Approximate values from a learned model for materials that may not exist.

With ML-r²SCAN, we obtain for CaHfPd2Al (I-4m2) a TD of 223 K.